Estimates from a network trained on simulations (not first-principles results)

With ML-r2SCAN, quasi-harmonic to first order, we obtain for rhombohedral ZnCaLa<sub>2</sub>O<sub>2</sub>F<sub>6</sub> in R3m a mean linear thermal expansion at 300 K by r2SCAN of 16 10⁻⁶/K.
Calculations on BaSn4O9 in P-6c2 with ML-r2SCAN meta-GGA yield a mean linear thermal expansion at 300 K of 4 ppm/K.